Values estimated by a neural network for known or invented materials (not simulated directly)

We ran ML-r2SCAN meta-GGA on tetragonal CuTiSiP [P4/nmm] and found that its average sound velocity is 4.7 km s⁻¹.

We ran ML-r2SCAN meta-GGA on tetragonal Zn3Ag4GaSr2 [P-4m2] and found that its ε″ (interband, 2 eV) is 11.

When Mg2TeS [Iba2] is calculated with ML-r2SCAN meta-GGA, the strongest infrared line wavenumber is 304 cm^-1.

We ran ML-r2SCAN meta-GGA on tetragonal Ga2Nb2La [I4/mmm] and found that its hyperbolic bandwidth is 0.00 eV.

We ran ML-r2SCAN meta-GGA on monoclinic Sn2Al4ScMgHf2 [C2/m] and found that its average interband ε₂ between 800 and 2500 nm is 32.

We ran ML-r2SCAN meta-GGA on tetragonal Re3Sc5Ba2 [P-4m2] and found that its −Re(ε)/Im(ε) at a wavelength of 633 nm is 0.0.

When monoclinic FeRbSeS [C2/m] is calculated with ML-r2SCAN+rVV10, the lattice vibrational free energy at 100 K is 22 meV per atom.

When trigonal AuCuSr6 [P-31c] is calculated with ML-r2SCAN meta-GGA, the solar absorptance of an opaque sample is 34 %.